Neither calculated nor measured, every value below is a machine-learned model's estimate of what the named method would find. Some random noise has been added.

The dopant segregation energy (positive if the dopant prefers the semiconductor interior to every interface site) obtained with surrogate r²SCAN for the ScZn12/Si(111) interface with one Be atom in place of a host Si atom (remark: an idealized interface) is -1.2 eV.
Note on the complex formed by carbon incorporated on the oxygen sublattice and magnesium incorporated on the copper sublattice in cuprite cuprous oxide: pair binding energy (neutral pair from neutral constituents, energy cost of separating the pair) with surrogate HSE is 0.8 eV.
System: interstitial N at the Sc5Si3/SiGe(100) interface (remark: an idealized interface); functional: surrogate r²SCAN; dopant segregation energy (best interface site relative to the semiconductor interior, negative if the interface is preferred): about -2.5 eV.
The relaxed work of separation (cost per unit area of detaching the film, with the impurity on the more favourable face) that surrogate r²SCAN assigns to the Cu(111)/N-terminated tungsten carbide-structured TaN(10-12) junction incorporating 3.9 atoms of N per square nanometre (remark: not checked against measurements) is 1.5 J/m2.
We consider Li on Si's site next to Se on Ge's site in zinc-blende SiGe (F-43m, an ordered alloy), for which the surrogate HSE binding energy E_b (neutral defects, isolated defects minus complex) is about 2.9 eV.
Checked the surrogate HSE binding energy (positive if they attract) (between neutral defects) for the Au-vacancy pair (Au$_{\mathrm{i}}$–V$_{\mathrm{In}}$) in IGZO (P2/m, an ordered alloy) and got about 5.7 eV.
The predicted binding energy (positive if they attract) (between neutral defects) for a pair made of a zirconium dopant on a silicon site and a chromium interstitial in zinc-blende Si0.5Ge0.5 (alloy with ordered site occupancy), using surrogate HSE, is 1.21 eV.
Applied to Ta(110) bonded to polar orthorhombic hafnia-structured HfO2(110) with B at 4.1 atoms per nm² in between (remark: this method failed a lab check: a work of adhesion's change between two substrates), surrogate r2SCAN+rVV10 gives the relaxed separation work (lower of the values for leaving the impurity on the film or on the substrate) as about 2.3 J/m2.
Checked the surrogate HSE binding energy (positive if they attract) (between neutral defects) for interstitial F adjacent to interstitial H in 2H-WSe2 (P63/mmc, no. 194) and got about 1.6 eV.
If surrogate HSE is used for the Sr–Na complex (Sr_{Ti}–Naᵢ) in rutile TiO₂, the resulting binding energy of the complex (neutral defects, positive = bound) is 3.5 eV.
[surrogate r2SCAN+rVV10] The impurity-modified work of separation for LaScO3(010) covered first with B at 3/4 monolayer coverage and then with Bi(0001) (remark: this method failed a lab check: a work of adhesion's change between two substrates) is 1.13 J/m2.
